- TaC(100)/tetragonal BaTiO3(110) stack: ML-r2SCAN+rVV10 (remark: this method failed a lab check) interfacial work of separation 1.4 J/m²
- TiSi(110)/Ni3Ge(100) stack: ML-r2SCAN+rVV10 (remark: this method failed a lab check) interfacial work of separation 4.5 J/m²
- CsAuCl3(100)/La4Ti3O12(10-14) stack: ML-r2SCAN+rVV10 (remark: this method failed a lab check) interfacial work of separation 0.5 J/m²
- Al(100)/GaP(100) stack, lattice match 2: ML-r2SCAN+rVV10 (remark: this method failed a lab check) interfacial work of separation 1.8 J/m²
- AgScSe2(10-12)/Ag2BaSnS4(001) stack: ML-r2SCAN+rVV10 (remark: this method failed a lab check) interfacial work of separation 0.6 J/m²
- SiC2N4(100)/BaZnF4(010) stack: ML-r2SCAN+rVV10 (remark: this method failed a lab check) interfacial work of separation 0.7 J/m²
- HfGe2(021)/Sb(0001) stack: ML-r2SCAN+rVV10 (remark: this method failed a lab check) interfacial work of separation 0.6 J/m²
- CdTe(110)/ZnO(10-10) stack: ML-r2SCAN+rVV10 (remark: this method failed a lab check) interfacial work of separation 0.6 J/m²
- Ca2PI(10-14)/ScAlCO(01-12) stack: ML-r2SCAN+rVV10 (remark: this method failed a lab check) interfacial work of separation 0.9 J/m²
- P-3m1 ZrS2(0001) on P-6m2 WC(10-10): ML-r2SCAN+rVV10 (remark: this method failed a lab check) interfacial work of separation 0.4 J/m²
- Cu(111)/SnSe2(0001) stack: ML-r2SCAN+rVV10 (remark: this method failed a lab check) interfacial work of separation 1.4 J/m²
- cubic LaAlO3(110)/BaGeF6(01-12) stack: ML-r2SCAN+rVV10 (remark: this method failed a lab check) interfacial work of separation 1.0 J/m²